Properties predicted by machine learning for materials that may not exist:

| Formula | Symmetry | Theory | ε_2 at 2 eV excluding the intraband (Drude) term |
|---|---|---|---|
| Ti6Mn35Bi2As7 | P-42m | ML-DFT (r2SCAN) | 21 |
| Hf4Cr2SbPd3 | Cm | ML-DFT (r2SCAN) | 21 |
| La2Zn3Ga4O6 | P-43m | ML-DFT (r2SCAN) | 8 |
| Y5ScAg6 | C222 | ML-DFT (r2SCAN) | 6.0 |